Machine-learning estimates, not calculations

[ML-estimated r2SCAN+rVV10] cubic ZrMo2(111) grown on cubic Fe(110): work of separation = 5.18 J/m²
[ML-estimated r2SCAN+rVV10] rhombohedral LaCuO3(11-20) grown on tetragonal CuAu(110): work of separation = 1.74 J/m²